{"formula": "a-Ga₃₁.₂Al₈.₈O₆₀", "xc": "ML-r2SCAN with HSE06's shift", "remark": "a learned potential made the glass; this method failed a lab check", "estimated Tauc-plot optical bandgap [eV]": 3.6}
{"formula": "ordered LaTa₀.₅Nb₀.₅ON₂", "sg": "Pmn2₁", "case": "(010) slab", "xc": "ML-DFT-r2SCAN", "E_vac − E_VBM [eV]": 4.9}
{"formula": "CsErZnTe3", "sg": "Cmcm", "case": "Er on Zn's site, in the growth that favours it most", "xc": "ML-r2SCAN+rVV10 with HSE06 band edges", "remark": "further charges may be stable", "midgap formation energy [eV]": 1.4}
{"formula": "GaSb–InAlAs (31.25% In) heterointerface, coherently strained to (001)-oriented GaAs", "xc": "ML-HSE06 + spin-orbit coupling", "remark": "this method failed a lab check", "barrier height for holes going from GaSb to In₀.₃₁₂₅Al₀.₆₈₇₅As [eV]": 1.4}
{"formula": "ordered Mg₀.₅Zn₁.₅TiN₂O", "sg": "P2₁", "xc": "ML-DFT-HSE06", "estimated bandgap energy [eV]": 3.5}
{"formula": "Zr₂Pd₉Bi", "sg": "P4/mmm", "xc": "ML-DFT-r2SCAN", "heat of formation [eV per atom]": -0.6}
{"formula": "Ni2HfGa", "sg": "Fm-3m", "xc": "ML-DFT-r2SCAN", "unscreened plasma frequency [eV]": 4.6}
{"formula": "Li₃PS₄", "sg": "I-42m", "case": "(101) slab, from the bulk band edges", "xc": "ML-r2SCAN+rVV10", "E_vac − E_VBM [eV]": 5.7}
{"formula": "In0.6875Al0.3125As/In0.0625Al0.9375As0.875Sb0.125 on InP(110)", "xc": "ML-HSE06 + spin-orbit coupling", "remark": "this method failed a lab check", "barrier height for electrons going from In₀.₆₈₇₅Al₀.₃₁₂₅As to In₀.₀₆₂₅Al₀.₉₃₇₅As₀.₈₇₅Sb₀.₁₂₅ [eV]": 0.5}
{"formula": "AlV₃S₉", "sg": "C2/c", "xc": "ML-DFT-r2SCAN", "electronic contribution to the dielectric constant": 8}
{"formula": "a-Si₁₉Al₁₈.₂Ti₂.₄O₄₁.₁N₁₉.₃", "xc": "ML-DFT-r2SCAN", "remark": "a learned potential made the glass", "per-atom formation energy [eV per atom]": -2.4}
{"formula": "AcZrSbO₆", "sg": "P-31c", "xc": "ML-DFT-r2SCAN", "B_0 [GPa]": 130}
{"formula": "a-Mg₃₁.₁Si₁₆O₃₂.₂N₂₀.₆", "xc": "ML-DFT-r2SCAN", "remark": "a learned potential made the glass", "estimated bandgap energy with band tails included [eV]": 2.8}
{"formula": "PtTe₂ monolayer/1T-TaSe₂", "xc": "ML-r2SCAN+rVV10", "work of separation without relaxation [J/m²]": 0.3}
{"formula": "amorphous aluminum-germanium-arsenic-sulfur (7 at.% Al, 2 at.% Ge, 25 at.% As and 66 at.% S)", "xc": "ML-r2SCAN+D3", "remark": "a learned potential made the glass", "per-atom formation energy [eV per atom]": -0.2}
{"formula": "BaBeB₄O₈", "sg": "P2₁", "xc": "ML-DFT-r2SCAN", "estimated bandgap energy [eV]": 7.1}